Estimates for ideal, clean interfaces

film of rhombohedral MoS2(0001) on LaGaO3(001) by ML-predicted r2SCAN+rVV10 -> interface separation energy 0.41 J/m²